Estimates, from a fitted model

For each compound: ML-estimated thermal conductivity [W/(m K)]; ML-estimated formation enthalpy [eV/atom]
MgMo(AsS4)2, 1.91, -0.51
IBr₀.₇Cl₀.₃, 0.62, -0.15
Ga₅AgSe₈ [Fd3̄m], 1.72, -0.68
NaCdSb, 1.12, -0.38
In₀.₇₅Ga₀.₂₅AsSb, 1.84, -0.14
As₂S, 2.94, -0.13
PrFe₀.₇₃Ru₀.₂₇AsO, 2.68, -1.93
AgGaTe1.84S0.16, 0.91, -0.34